Learned estimates of DFT results for known or invented materials (not calculations):

[ML-r2SCAN] Ta4NbGe6 in Cmmm: ρ × λ (best axis) = 19.2 ×10⁻¹⁶ Ω m²